Estimated by a model fitted to DFT

ML-r2SCAN+rVV10 run on P63/mmc Ta2AlC(0001) with a Pm-3m Ti3AlC(111) overlayer finished: work of separation = 6 J/m²
ML-r2SCAN+rVV10 run on Fd-3m MgSc2S4(110) with a Pm-3m VRh3(110) overlayer (remark: this method failed a lab check: work of separation) finished: work of separation = 2.3 J/m²
ML-r2SCAN+rVV10 run on P63/mmc LaSeF(0001) with a Pm-3m RuAl(110) overlayer (remark: this method failed a lab check: work of separation) finished: work of separation = 1 J/m²
ML-r2SCAN+rVV10 run on Ga(010)/CeO2(110) (fluorite type) interface (remark: this method failed a lab check: a work of adhesion's change between two substrates) finished: work of separation = 1.5 J/m²
ML-r2SCAN+rVV10 run on Pm-3m RbCaF3(100) with an I4/mmm SrGa4(112) overlayer (remark: this method failed a lab check: work of separation) finished: work of separation = 0.6 J/m²
ML-r2SCAN+rVV10 run on P-3m1 Pr2O3(01-11) with a Fm-3m Co2MnSi(111) overlayer (remark: this method failed a lab check: work of separation) finished: work of separation = 2 J/m²
ML-r2SCAN+rVV10 run on R-3m RbSmS2(11-20) with a Pnnm CaCl2(100) overlayer finished: work of separation = 0.5 J/m²
ML-r2SCAN+rVV10 run on F-43m HfPdSn(110) with a R-3m CuInO2(01-12) overlayer finished: work of separation = 2.4 J/m²
ML-r2SCAN+rVV10 run on P2/c ZnWO4(010) with a Fm-3m MgO(100) overlayer finished: work of separation = 0.6 J/m²
ML-r2SCAN+rVV10 run on Fm-3m Pb(111) with a Fm-3m DyH2(110) overlayer finished: work of separation = 0.9 J/m²
ML-r2SCAN+rVV10 run on Pm-3n V3Sn(100) with a Pm-3n W(100) overlayer finished: work of separation = 6 J/m²
ML-r2SCAN+rVV10 run on R-3c Al2O3(01-12) with a R-3m KPrTe2(0001) overlayer finished: work of separation = 0.4 J/m²
ML-r2SCAN+rVV10 run on P-6m2 MoP(10-11) with a P-62m Pd2Si(0001) overlayer finished: work of separation = 3.1 J/m²
ML-r2SCAN+rVV10 run on Ce(001)/Re-ended ReB2(0001) (rhenium diboride type) interface (remark: this method has passed no lab check, and failed one on pairs that react) finished: work of separation = 3.8 J/m²
ML-r2SCAN+rVV10 run on I4/mmm Ba2ZrO4(110) with a Fm-3m Ir(110) overlayer (remark: this method failed a lab check: work of separation) finished: work of separation = 1.8 J/m²
ML-r2SCAN+rVV10 run on Im-3m Cs(110) with a Cmcm TiSi2(010) overlayer finished: work of separation = 0.9 J/m²
ML-r2SCAN+rVV10 run on Pm-3m ThRh3(100) with a P42/mnm CrO2(100) overlayer finished: work of separation = 2.5 J/m²
ML-r2SCAN+rVV10 run on I4mm Pb2ZrTiO6(110) [perovskite (100)] with an I4/mmm Bi2O2Se(101) overlayer finished: work of separation = 0.9 J/m²
ML-r2SCAN+rVV10 run on Pm-3m RbAu(100) with a Pnma SrSnO3(101) overlayer finished: work of separation = 1.2 J/m²
ML-r2SCAN+rVV10 run on P21/c NdS2(010) with an Amm2 KNbO3(100) overlayer finished: work of separation = 0.9 J/m²
ML-r2SCAN+rVV10 run on Pm-3n V3Sb(110) with an I4/mcm W5Si3(110) overlayer finished: work of separation = 5.7 J/m²
ML-r2SCAN+rVV10 run on Fm-3m CoSi2(110) with a R-3c LaCuO3(01-12) overlayer finished: work of separation = 4.7 J/m²
ML-r2SCAN+rVV10 run on Cmcm CaAg(010) with a Pm-3m ZrRu(111) overlayer finished: work of separation = 2.5 J/m²
ML-r2SCAN+rVV10 run on Pnma IrGe(101) with a R-3m PtCoO2(0001) overlayer finished: work of separation = 4.8 J/m²